About these data: all values are estimated by a machine-learned model of the named method and are neither calculated nor measured. Some random noise has been added.

The table lists the ML-predicted DFT-HSE06 binding energy (positive if they attract) (between neutral defects) for the Mo$_{\mathrm{Ge}}$–Se$_{\mathrm{Ge}}$ complex in diamond-cubic Ge as 1.92 eV.
At the ML-predicted DFT-HSE06 level, the trap binding energy (last interstitial only, all species neutral, positive if trapped) for B at an interstitial site held at the dopant-decorated vacancy Ga3V in diamond-cubic germanium (Fd-3m) is 4.78 eV.
Based on ML-predicted DFT-HSE06, the binding energy E_b for neutral pair from neutral constituents (energy released on pairing) for Re on Ge's site next to interstitial Zn in diamond-cubic Ge (Fd-3m) is estimated at 2.3 eV.
Modelling diamond-cubic Ge (Fd-3m, No. 227) containing the Co interstitial attached to a single B3V defect (remark: all defects neutral) with ML-predicted DFT-HSE06, one finds that the incremental interstitial binding energy is 3.0 eV.
Using ML-predicted DFT-HSE06, we find that the overall binding energy for the In2V cluster in diamond cubic Si (Fd-3m) (remark: all defects neutral) is 3.7 eV.
ML-predicted DFT-HSE06 puts the interstitial trapping energy (energy before capture minus energy after, neutral charge states throughout) for the AlV cluster in diamond cubic Si after capturing one Ti atom in an interstitial position at 2.5 eV.
